Estimated by a model fitted to DFT

crystal  symmetry  system  functional  result
fluorite CaF2  -  extra Cl atom between lattice sites directly beside Be at an interstitial site  ML-HSE06  binding energy in the neutral charge state 2.96 eV
wurtzite AlN  P63mc  single Mo atom replacing Al as a nearest neighbour of S at a site normally held by N  surrogate HSE06  binding energy of the complex formed via Mo_Al(-1) + S_N(0) → Mo_Al–S_N(-1) 1.72 eV
4H-SiC  -  Ga at a C site next to the Si vacancy  ML-HSE06  binding energy (positive if they attract) (Fermi level at the conduction band's bottom) 1.47 eV
rutile GeO2  -  Si substituting for Ge next to Sn at a Ge site  surrogate HSE06  complex binding energy, Si_Ge(0) + Sn_Ge(0) → Si_Ge–Sn_Ge(0) 0.04 eV
θ-Al2O3  C2/m  complex of Y substituting for Al and a Na interstitial  ML-HSE06  reaction energy gain for Y_Al(0) + Na_i(+1) → Y_Al–Na_i(+1) 0.16 eV
cubic BN  -  Ti on B's site next to interstitial C  estimated HSE06  binding energy for E_F pinned at the conduction band's bottom 1.76 eV
cubic Y2O3  Ia-3  F_O-Mn_Y pair  surrogate HSE06  binding energy (attraction positive) for F_O(+1) + Mn_Y(0) → F_O–Mn_Y(+1) 0.37 eV
HfZrO4  Pc  Ga substituting for Hf paired with Si replacing an O atom, an ordered alloy  surrogate HSE06  binding energy, neutral complex from neutral partners 3.82 eV
baddeleyite-type HfO2  -  vanadium interstitial defect adjacent to an iron dopant on a hafnium site  ML-HSE06  binding energy (positive if they attract) (Fe_Hf(-1) + vanadium_i(+2) → Fe_Hf–vanadium_i(+1)) 1.76 eV
wurtzite GaN  -  S on N's site next to a vacancy of Ga  ML-predicted HSE06  defect-pair binding energy for S_N(+1) + v_Ga(0) → S_N–v_Ga(+1) 1.83 eV
monoclinic ZrO2  -  nearest-neighbor pair of iron in place of one zirconium atom and barium substituting for zirconium  surrogate HSE06  binding energy (positive if they attract) (Ba_Zr(-2) + Fe_Zr(-1) → Ba_Zr–Fe_Zr(-3)) 0.06 eV
β-Si3N4  -  B on the Si sublattice next to a single Ga atom replacing Si  ML-predicted HSE06  binding energy, neutral complex from neutral partners 0.66 eV
anatase TiO2  -  substitutional lithium on the titanium sublattice paired with a carbon interstitial  surrogate HSE06  binding energy (positive if they attract) (Li_Ti(-3) + C_i(+4) → Li_Ti–C_i(+1)) 2.52 eV
InGaZnO4  P2/m  Na on Ga's site next to interstitial H, an ordered alloy  ML-predicted HSE06  binding energy associated with Na_Ga(0) + H_i(+1) → Na_Ga–H_i(+1) 0.74 eV
silicon  -  N_i interstitial beside an extra, interstitial Li atom  ML-estimated HSE06  binding energy for all-neutral constituents 1.66 eV
zinc-blende ZnTe  -  F on Te's site next to Mo on Zn's site  estimated HSE06  binding energy for E_F pinned at the valence band's top 0 eV
diamond  -  carbon vacancy next to a lithium atom at an interstitial site  ML-HSE06  binding energy (positive if they attract) (between neutral defects) 7.14 eV
α-quartz SiO2  -  nearest-neighbour configuration of F on the O sublattice and Ag on the Si sublattice  ML-predicted HSE06  binding energy (positive if they attract) (Ag_Si(-2) + F_O(+1) → Ag_Si–F_O(-1)) 4.16 eV
zinc-blende SiGe  -  As on Si's site next to N on Si's site, an ordered alloy  surrogate HSE06  energy gain upon As_Si(+1) + N_Si(0) → As_Si–N_Si(+1) 0.16 eV
bixbyite In2O3  -  N replacing an O atom next to a Sc atom occupying an In site  ML-predicted HSE06  complex binding energy for total charge +4 0.15 eV
β-Ga2O3  C2/m  Ge on the Ga site next to Zn replacing a Ga atom  ML-HSE06  neutral complex dissociation energy 3.72 eV
rock-salt MgO  -  one Be atom in an interstitial position immediately neighbouring one Y atom in place of a host Mg atom  surrogate HSE06  binding energy of the pair in charge state 0 0.75 eV
α-SnO  P4/nmm  S-on-O substitution and Zr at a site normally held by Sn on neighbouring sites  estimated HSE06  pair binding energy at total charge 0 -0.04 eV
hexagonal La2O3  -  one N atom in place of a host O atom and Li at an interstitial site side by side  ML-predicted HSE06  binding energy (positive if they attract) (N_O(-1) + Li_i(-1) → N_O–Li_i(-2)) 0.08 eV